LaSb<sub>5</sub>O<sub>12</sub>(10-14) with a NdAlO<sub>3</sub>(11-20) overlayer by ML-r²SCAN+rVV10 (remark: this method failed a lab check) -> ideal work of separation (W<sub>sep</sub>) 1.5 J/m^2
monoclinic AsMnSe<sub>2</sub>I (C2/m) by ML-r²SCAN+rVV10 and PBEsol+U -> electronic contribution to the dielectric constant 11